Estimated by a model fitted to DFT

When the Fe interstitial and one La atom in place of a host Hf atom on neighbouring sites in monoclinic HfO2 (P21/c) is calculated with estimated HSE06, the fixed-charge binding energy for La_Hf(-1) + Fe_i(+3) → La_Hf–Fe_i(+2) is 1.02 eV.
When Ag on Si's site next to Sb on Si's site in Si-I is calculated with ML-estimated HSE06, the energy released by the reaction Ag_Si(-1) + Sb_Si(+1) → Ag_Si–Sb_Si(0) is 0.76 eV.
When a Li atom occupying a Zr site next to W on the Zr site in monoclinic ZrO2 is calculated with ML-predicted HSE06, the pair binding energy (Li_Zr(-3) + W_Zr(+2) → Li_Zr–W_Zr(-1)) is 1.62 eV.
We ran ML-estimated HSE06 on N occupying one O site adjacent to interstitial Cu in α-quartz SiO2 (P3221) and found that its binding energy of the -2 complex is -0.25 eV.